Learned estimates of DFT results for materials that may not exist:

According to ML-r2SCAN meta-GGA, the (10-10) LiZnInF6 surface [P321] has a surface energy σ of 0.65 J m⁻².

According to ML-r2SCAN meta-GGA, the (20-1) Mg8IrBi2 surface [C2/m] has a surface energy σ of 0.55 J m⁻².

According to ML-r2SCAN meta-GGA, the (111) surface of Hf3NbO [Pm-3m] has a surface energy σ of 2.01 J m⁻².

At the ML-r2SCAN meta-GGA level, the (101) LiY2AlO surface [P4/mmm] shows a surface energy σ of 1.30 J m⁻².

At the ML-r2SCAN meta-GGA level, the (100) V6NiPd surface [Pm-3] shows a surface energy σ of 2.66 J m⁻².

According to ML-r2SCAN meta-GGA, the (100) ZrTiHg surface [F-43m] has a surface energy σ of 1.53 J m⁻².

According to ML-r2SCAN meta-GGA, the (011) surface of K2(BrSe2)(BrSe3) [Pmn21] has a surface energy σ of 0.14 J m⁻².

At the ML-r2SCAN+rVV10 level, the (11-23) Zn5TeS4 surface [R3m] shows a surface energy σ of 0.64 J m⁻².

According to ML-r2SCAN meta-GGA, the (40-1) Ga5Ge surface [C2/m] has a surface energy σ of 0.45 J m⁻².

At the ML-r2SCAN+rVV10 level, the (001) surface of Mn(TeCN)2 [C2/m] shows a surface energy σ of 0.14 J m⁻².

According to ML-RPBE, the (10-11) surface of Pt6Te [P-31c] has a surface energy σ of 0.76 J m⁻².

According to ML-r2SCAN+rVV10, the (210) Pd3VTe4 surface [P-43m] has a surface energy σ of 0.60 J m⁻².